Estimated by a model fitted to DFT

As$_2$Te$_3$(100) on top of SrHCl(001) | ML-r2SCAN+rVV10 | W$_{sep}$ 0.16 J/m²